Within ML-r²SCAN with HSE06 band edges, aluminum at the magnesium position in trigonal ZnMg2Sb2 (P3m1, trigonal) (growth conditions most conducive to defect formation) (remark: further charges may be stable) is found to have a defect formation energy ΔHD,q (q = +1, EF = EV) of 0.1 eV.
Chlorine at the sulfur position in tetragonal In2AgSbS2 (I-4m2, tetragonal) (growth conditions most conducive to defect formation) was studied in ML-r²SCAN+rVV10 with HSE06 band edges (remark: further charges may be stable), where its defect formation energy ΔHD,q (q = +1, EF = EV) equals 0.3 eV.
Ruthenium at the nickel position in tetragonal NiSiP2 (I-42d, tetragonal) (growth conditions most conducive to defect formation) was studied in ML-r²SCAN with HSE06 band edges (remark: further charges may be stable), where its defect formation energy ΔHD,q (q = +1, EF = EV) equals 1.4 eV.
Within ML-r²SCAN with HSE06 band edges, silicon at the gallium position in monoclinic Rh2GaLi3O6 (C2/m, monoclinic) (growth conditions most conducive to defect formation) (remark: further charges may be stable) is found to have a defect formation energy ΔHD,q (q = +1, EF = EV) of -0.2 eV.
Within ML-r²SCAN with HSE06 band edges, antimony at the tin position in tetragonal Sn2Ba3 (P43212, tetragonal) (growth conditions most conducive to defect formation) (remark: further charges may be stable) is found to have a defect formation energy ΔHD,q (q = +1, EF = EV) of 0.0 eV.
Fluorine at the selenium position in orthorhombic germanium selenide (Pnma, orthorhombic) (growth conditions most conducive to defect formation) was studied in ML-r²SCAN+rVV10 with HSE06 band edges (remark: further charges may be stable), where its defect formation energy ΔHD,q (q = +1, EF = EV) equals 0.6 eV.
Dysprosium at the tin position in orthorhombic Sn7Ti3O20 (Cmmm, orthorhombic) (growth conditions most conducive to defect formation) was studied in ML-r²SCAN with HSE06 band edges (remark: further charges may be stable), where its defect formation energy ΔHD,q (q = +1, EF = EV) equals 2.6 eV.
Within ML-r²SCAN+rVV10 with HSE06 band edges, I on Se's site in GaSe (P63/mmc) (in the growth that favours it most) (remark: further charges may be stable) is found to have a defect formation energy ΔHD,q (q = +1, EF = EV) of 0.5 eV.